Surrogate-model predictions

At the surrogate r2SCAN+rVV10 level, a Fm-3m Ag(100)/Fm-3m PbF2(110) stack (remark: this method failed a lab check: work of separation) shows a W_sep of 0.53 J/m².
At the surrogate r2SCAN+rVV10 level, a Cr(110)/ruthenium diboride-structured OsB2(210) stack (remark: this method has passed no lab check, and failed one on pairs that react) shows a W_sep of 4.09 J/m².
At the surrogate r2SCAN+rVV10 level, an Im-3m Na(111)/P63/mmc MoSe2(0001) stack (remark: this method failed a lab check: work of separation) shows a W_sep of 0.7 J/m².
According to surrogate r2SCAN+rVV10, a Fdd2 Y3Ge5(001)/Pm-3m TmTl(110) stack has a W_sep of 1.81 J/m².
At the surrogate r2SCAN+rVV10 level, a P63/mmc Hf(10-10)/C2/c GdNbO4(010) stack (remark: this method failed a lab check: work of separation) shows a W_sep of 2.29 J/m².
At the surrogate r2SCAN+rVV10 level, I4/mmm In(101) on P-3m1 Ag2F(01-11) shows a W_sep of 1.28 J/m².
According to surrogate r2SCAN+rVV10, a Cmce Ga(111)/I-42d AgGaTe2(110) stack (remark: this method failed a lab check: work of separation) has a W_sep of 0.84 J/m².
According to surrogate r2SCAN+rVV10, P-6m2 MoP(10-11) on Cmc21 Si2N2O(010) (remark: this method failed a lab check: work of separation) has a W_sep of 2.36 J/m².